Estimates, from a fitted model

Columns: ML-estimated forbidden gap [eV]; ML-estimated linear thermal expansion coefficient [×10⁻⁶ K⁻¹]; ML-estimated low-frequency dielectric constant
Ba4Al4SnSe12 = 2.4 13.9 11
trigonal HfSe1.9N0.1 [P-3m1] = 1.1 12.2 32
MnNb2SO5 = 1.8 7.2 22
NaAlGe3Se8 = 2.4 12.7 10
CsK2ScSb2O8 = 4.0 16.9 11
Hf2CuSbS3 = 0.75 9.0 22
Ba1.2Sr1.8Bi1.06N0.97O0.05 = 0.8 14.6 27
Pr3MoI3O6 = 2.3 14.3 14
CdGa2Ag2Hg3S8 = 1.6 5.1 14
orthorhombic Mg0.22Ba0.78SiN2 [Pna2_1] = 4.2 7.8 15
Ca2.93Lu1.07Sb3 = 0.66 14.3 20
Cd3O2Br2 = 3.0 16.4 11
Eu0.2Sr0.8PSe3 = 2.2 15.1 11
orthorhombic RbNaSe [Pnma] = 2.8 32.4 9
RbCd4Ga4.95In0.05S12 = 3.0 8.8 9
Ag2InGaO4 = 2.2 6.8 10
Ba2CdSeO6 = 3.1 12.5 15
Mn2CoF6 = 6.7 11.3 6.7
RbEr1.94Gd0.06AsS7 = 2.5 16.0 11
WSe0.33O1.67 = 1.2 5.5 15
KEr3S5 = 2.6 12.3 13
NdInO2.1S0.9 = 3.0 8.8 17
TbOBiSe2 = 0.73 14.3 67
K2S2Se2O11 = 4.6 34.0 8
orthorhombic Sr4S3Se [Cmmm] = 4.0 14.1 10
InVTe4 = 0.33 14.5 17
YHSe = 2.2 12.6 16
orthorhombic Ba3Sn0.8Bi2.2Se8 [Pnma] = 0.73 15.9 43
Cu2CdGeS0.96Se3.04 = 1.5 9.4 12
BeCu1.92Na0.08GeTe4 [I-4] = 0.8 10.2 14
Ca2HgTeO6 = 3.2 11.1 14
MoCu3Se4 = 1.6 12.4 7.5